Rough figures, taken from calculations and perturbed at random.

Entry for the (Sn_C–B_C) defect complex in cubic diamond (C): approximate r2SCAN minimum computed energy of the pair at 2.95 Å relative to the pair at its shortest separation (total charge -1) = -1.29 eV.
In approximate HSE06 + spin-orbit coupling, the conduction-band edge of Si₀.₅₉₃₇₅Ge₀.₄₀₆₂₅ above that of Si₀.₉₀₆₂₅Sn₀.₀₉₃₇₅ associated with a Si₁₋ₓSnₓ (x = 0.09375)/Si₁₋ₓGeₓ (x = 0.40625) heterostructure on a (001) Si₀.₂₅Ge₀.₇₅ substrate is 0.33 eV.
Evaluating the segregation energy from bulk Al₀.₂₅Ga₀.₇₅N for Sn in place of Al or Ga at the interface of Al0.25Ga0.75N on GaN(0001) (2.85×10¹⁴ per cm²) with approximate HSE06 gives -0.06 eV.
As for the (Zr_La–F_O) defect complex in hexagonal La₂O₃, the minimum computed energy of the pair at 5.15 Å relative to the pair at its shortest separation (total charge +2) with approximate r2SCAN comes out at about 0.1 eV.
